Machine-learning estimates, not calculations

Q: What does ML-r²SCAN+rVV10 give for Pm-3m HoTl(111)/P-3m1 SrMg2Sb2(0001) (remark: this method failed a lab check: work of separation)?
A: The work of separation is 1.3 J/m^2.

Q: What does ML-r²SCAN+rVV10 give for Immm V3B4(110) on P4mm BaTiO3(100) (remark: this method failed a lab check: work of separation)?
A: The work of separation is 2.2 J/m^2.

Task: estimate the ML-r²SCAN+rVV10 result for Fm-3m Cu(100)/Pm-3m NbRh3(110).
Answer: work of separation 3.5 J/m^2

Task: estimate the ML-r²SCAN+rVV10 result for Fd-3m Ge(111)/P21/m PbTi3O7(001).
Answer: work of separation 1.3 J/m^2

Q: What does ML-r²SCAN+rVV10 give for I-42d AgInTe2(110)/F-43m GaN(110)?
A: The work of separation is 0.9 J/m^2.

Task: estimate the ML-r²SCAN+rVV10 result for Ta-terminated aluminium diboride-type TaB2(0001) with a CuPd(110) overlayer (remark: this method has passed no lab check, and failed one on pairs that react).
Answer: work of separation 4.8 J/m^2

Q: What does ML-r²SCAN+rVV10 give for Pnnm Pd2B(110)/I4/mmm Ba2ZnN2(101) (remark: this method failed a lab check: work of separation)?
A: The work of separation is 1.9 J/m^2.

Task: estimate the ML-r²SCAN+rVV10 result for P213 CoSi(111)/P63/mmc Nb2AlC(0001).
Answer: work of separation 5.1 J/m^2